Learned estimates of DFT results for known or invented materials (not calculations).

ML-HSE06 predicts that N1 O1 Sr1 Y1 (P-1, no. 2) has a predicted electronic band gap of 2.44 eV.

ML-r²SCAN predicts that F10 Li4 Rh1 Y1 (Pbcm, no. 57) has a shear modulus of elasticity of 34.1 GPa.

ML-r2SCAN+rVV10 predicts that Ge–Sb–S glass (38 at.% Ge, 43 at.% Sb and 19 at.% S) (remark: a learned potential made the glass) has a formation energy E_f of 0.05 eV atom⁻¹.

ML-r2SCAN+rVV10 gives the single-layer GaSe/ZrN(100) interface an energy per unit area to separate the interface into unrelaxed slabs of 1.21 J/m2.